Estimates for ideal, clean interfaces

Within ML-r²SCAN+rVV10, rhombohedral Ca₂PI(0001)/cubic MnO(100) is found to have a work of separation of 0.26 J/m².
I-42d MgGeP2(001) on Im-3 IrP3(100) was studied in ML-r²SCAN+rVV10, where its work of separation equals 2.12 J/m².